Estimated by a model fitted to DFT

With ML-estimated HSE06, we obtain for the scandium-potassium pair (Sc_{Zr}–K_{Zr}) in monoclinic ZrO2 a binding energy (positive if they attract) (K_Zr(-1) + Sc_Zr(-1) → K_Zr–Sc_Zr(-2)) of 0.46 eV. With ML-estimated HSE06, we obtain for Au on Si's site next to Sn on Si's site in diamond cubic Si (space group Fd-3m) a binding energy (positive if they attract) (between neutral defects) of 0.22 eV.